Properties predicted by machine learning for real and hypothetical materials (not first-principles results).

When the LaH2–ZnS(001) interface is calculated with ML-r2SCAN meta-GGA, the interface energy is -1.72 J m⁻².

We ran ML-r2SCAN meta-GGA on Th2Pt (P2) and found that its shear modulus is 24.3 GPa.

We ran ML-r2SCAN meta-GGA on trigonal PbPtNpO6 (P-31c) (temperature: 300) and found that its isotopically pure average lattice thermal conductivity at 300 K (r2SCAN, BTE) is 3.6 W/(m·K).

When tetragonal K2TeBr4 (101) (I4/mmm) is calculated with ML-r²SCAN+rVV10, the E_vac − E_VBM is 5.48 eV.